Machine-learning estimates, not calculations

Cmcm ZrGe2(010) on Pm-3m ScPd3(110) / estimated r²SCAN+rVV10 / ideal work of separation 3.45 J/m2
PdCu3(110) (Pm-3m) covered by Ta5B6(010) (Cmmm) / estimated r²SCAN+rVV10 / ideal work of separation 3.81 J/m2